# Approximate values from a learned model for known or invented materials

ML-r2SCAN gives Sr2La3Y5Ti8Co12 (Cmmm) a plasma energy ħω_p of 2.1 eV.